Machine-learning estimates, not calculations

According to ML-estimated r2SCAN+rVV10, the molybdenum ditelluride (0001) [P6_3/mmc]/Ba2ZnN2(101) [I4/mmm] interface has a work of separation (WoS) of 0.41 J m⁻².
At the ML-estimated r2SCAN+rVV10 level, the gold(100) [Fm-3m]/cadmium(10-10) [P6_3/mmc] interface shows a work of separation (WoS) of 2.28 J m⁻².
According to ML-estimated r2SCAN+rVV10, Fd-3m LuRh2(110) on P4/mmm FePt(001) has a work of separation (WoS) of 4.18 J m⁻².
According to ML-estimated r2SCAN+rVV10, the iron platinum (001) [P4/mmm]/Cu6Sn5(001) [C2/c] interface has a work of separation (WoS) of 3.4 J m⁻².
At the ML-estimated r2SCAN+rVV10 level, the IrGe(001) [Pnma]/nickel nitride (10-11) [P6_322] interface shows a work of separation (WoS) of 3.78 J m⁻².
At the ML-estimated r2SCAN+rVV10 level, the hafnium triselenide (001) [P2_1/m]/MgSe2(110) [Pa-3] interface shows a work of separation (WoS) of 0.26 J m⁻².
At the ML-estimated r2SCAN+rVV10 level, P4/mbm V3B2(110) on P63/mmc Ta2AlC(0001) shows a work of separation (WoS) of 6.04 J m⁻².
According to ML-estimated r2SCAN+rVV10, the AuSn4(110) [Ccce]/V3Ge(110) [Pm-3n] interface has a work of separation (WoS) of 3.45 J m⁻².
According to ML-estimated r2SCAN+rVV10, a scandium(0001) coating on corundum-type gallium oxide (11−20) (remark: this method failed a lab check: a work of adhesion's change between two substrates) has an interfacial cleavage energy of 3.92 J m⁻².
According to ML-estimated r2SCAN+rVV10, the CaMg2Sb2(0001) [P-3m1]/lanthanum bromide (10-10) [P6_3/m] interface has a work of separation (WoS) of 0.38 J m⁻².
At the ML-estimated r2SCAN+rVV10 level, the MgBe2N2(0001) [P-3m1]/SrMg2As2(0001) [P-3m1] interface shows a work of separation (WoS) of 0.57 J m⁻².
According to ML-estimated r2SCAN+rVV10, Fm-3m ScAs(100) on Pnma GeS(001) (remark: this method failed a lab check: work of separation) has a work of separation (WoS) of 0.45 J m⁻².
At the ML-estimated r2SCAN+rVV10 level, the Zr3Te(110) [I-4]/SRO(010) [Pnma] interface shows a work of separation (WoS) of 5.64 J m⁻².
At the ML-estimated r2SCAN+rVV10 level, the protactinium(110) [I4/mmm]/TmAu(110) [Pm-3m] interface shows a work of separation (WoS) of 2.82 J m⁻².
At the ML-estimated r2SCAN+rVV10 level, the lanthanum antimonide (100) [Fm-3m]/boron phosphide (110) [F-43m] interface (remark: this method failed a lab check: work of separation) shows a work of separation (WoS) of 1.25 J m⁻².
According to ML-estimated r2SCAN+rVV10, Pm-3m CoGa(110) on R-3m KLaTe2(10-14) (remark: this method failed a lab check: work of separation) has a work of separation (WoS) of 0.81 J m⁻².
According to ML-estimated r2SCAN+rVV10, the palladium(111) [Fm-3m]/Pd3S(001) [Cmcm] interface has a work of separation (WoS) of 2.61 J m⁻².
At the ML-estimated r2SCAN+rVV10 level, the neodymium antimonide (100) [Fm-3m]/NiMnSb(110) [F-43m] interface shows a work of separation (WoS) of 1.36 J m⁻².
According to ML-estimated r2SCAN+rVV10, the molybdenum disulfide (0001) [R3m]/NaScO2(0001) [R-3m] interface has a work of separation (WoS) of 0.42 J m⁻².
At the ML-estimated r2SCAN+rVV10 level, P4/mmm Ba2Nb5O9(001) on Pm-3m HfRu(100) shows a work of separation (WoS) of 2.44 J m⁻².
According to ML-estimated r2SCAN+rVV10, Cmc21 K2Se3(010) on I4/mmm CaO2(001) has a work of separation (WoS) of 0.51 J m⁻².
According to ML-estimated r2SCAN+rVV10, P6/mmm LaGa2(10-12) on Pnma LaAsTe(101) (remark: this method failed a lab check: work of separation) has a work of separation (WoS) of 1 J m⁻².
According to ML-estimated r2SCAN+rVV10, Ccce AuSn4(001) on P41212 Ti5Si4(100) has a work of separation (WoS) of 2.02 J m⁻².
At the ML-estimated r2SCAN+rVV10 level, the niobium monoboride (111) [Cmcm]/strontium germanate (11-1) [C2/c] interface (remark: this method failed a lab check: work of separation) shows a work of separation (WoS) of 1.44 J m⁻².
According to ML-estimated r2SCAN+rVV10, the Pt2Te3(0001) [R-3m]/magnesium oxide (100) [Fm-3m] interface (remark: this method failed a lab check: work of separation) has a work of separation (WoS) of 0.34 J m⁻².
According to ML-estimated r2SCAN+rVV10, R-3m Bi3Se4(0001) on I4/mmm Gd2BiO2(103) has a work of separation (WoS) of 0.91 J m⁻².
According to ML-estimated r2SCAN+rVV10, R-3c GaBO3(10-11) on Fm-3m SrF2(110) has a work of separation (WoS) of 0.64 J m⁻².
At the ML-estimated r2SCAN+rVV10 level, the Ti3AlN(111) [Pm-3m]/TiAlN2(001) [P4/mmm] [rock salt (100)] interface shows a work of separation (WoS) of 2.97 J m⁻².
According to ML-estimated r2SCAN+rVV10, the chromium aluminum carbide (0001) [P6_3/mmc]/TmTl(100) [Pm-3m] interface has a work of separation (WoS) of 3.43 J m⁻².
According to ML-estimated r2SCAN+rVV10, I-42m Cu2CdSiTe4(001) on Im-3 IrAs3(100) has a work of separation (WoS) of 0.66 J m⁻².
According to ML-estimated r2SCAN+rVV10, the Ti8C5(01-12) [R-3m]/lanthanum monosulfide (100) [Fm-3m] interface has a work of separation (WoS) of 1.57 J m⁻².
At the ML-estimated r2SCAN+rVV10 level, the PZT 50/50 (110) [I4mm] [perovskite (100)]/beryllium telluride (110) [F-43m] interface shows a work of separation (WoS) of 0.57 J m⁻².